yttrium disilicate (space group C2/m, monoclinic), Mg_{Y} by ML-DD-RSH-CAM (remark: further charges may be stable) -> trap level Et − Ev (1+/0) 1.0 eV
silver ferrite (space group R-3m, rhombohedral), Agᵢ by ML-r2SCAN with HSE06 band edges (remark: further charges may be stable) -> trap level Et − Ev (1+/0) 2.1 eV
ordered AlGaTe₁.₅S₁.₅ (space group P-42c, tetragonal), Sn_{Ga} by ML-DD-RSH-CAM (remark: further charges may be stable) -> trap level Et − Ev (1+/0) 1.6 eV
Ba1 P3 Pt2 (space group P2₁/c, monoclinic), Se_{P} by ML-HSE06 (remark: further charges may be stable) -> trap level Et − Ev (1+/0) 0.5 eV
Li5TaO5 (space group C2/m), Mg on Li's site by ML-r2SCAN with HSE06 band edges (remark: further charges may be stable) -> trap level Et − Ev (1+/0) 4.7 eV
Al1 O9 V3 (space group C2/c, monoclinic), Mn_{V} by ML-r2SCAN with HSE06 band edges (remark: further charges may be stable) -> trap level Et − Ev (1+/0) 1.3 eV
silicon (space group P6₃/mmc, hexagonal), Co_{Si} by ML-r2SCAN with HSE06 band edges (remark: further charges may be stable) -> trap level Et − Ev (1+/0) 0.1 eV
As5 P2 Sb3 Se10 W5 (space group C2, monoclinic), V_{Se} by ML-HSE06 (remark: further charges may be stable) -> trap level Et − Ev (1+/0) 0.4 eV
As1 P1 (space group Pnma, orthorhombic), P_{As} by ML-DD-RSH-CAM (remark: further charges may be stable) -> trap level Et − Ev (1+/0) 0.0 eV
Ir2 Sb2 Sc1 Ta1 (space group I-42d, tetragonal), Irᵢ by ML-HSE06 (remark: further charges may be stable) -> trap level Et − Ev (1+/0) 0.5 eV
Cu1 Mg1 O4 V1 (space group Cmcm, orthorhombic), Al_{Mg} by ML-r2SCAN with HSE06 band edges (remark: further charges may be stable) -> trap level Et − Ev (1+/0) 1.8 eV
NaBe4N3 (space group Cmcm), N vacancy by ML-HSE06 (remark: further charges may be stable) -> trap level Et − Ev (1+/0) 3.6 eV
FeAs2 (space group Pnnm), C on As's site by ML-r2SCAN with HSE06 band edges (remark: further charges may be stable) -> trap level Et − Ev (1+/0) 0.6 eV
lithium orthosilicate (space group Cmcm, orthorhombic), Si_{Li} by ML-r2SCAN with HSE06 band edges (remark: further charges may be stable) -> trap level Et − Ev (1+/0) 5.5 eV
ordered Mg₀.₄Zn₀.₆Se₀.₂S₀.₈ (space group I-4m2, tetragonal), Al_{Zn} by ML-HSE06 (remark: further charges may be stable) -> trap level Et − Ev (1+/0) 3.5 eV
Mg2SiO4 (space group Pnma), Mn on Mg's site by ML-r2SCAN with HSE06 band edges (remark: further charges may be stable) -> trap level Et − Ev (1+/0) 2.6 eV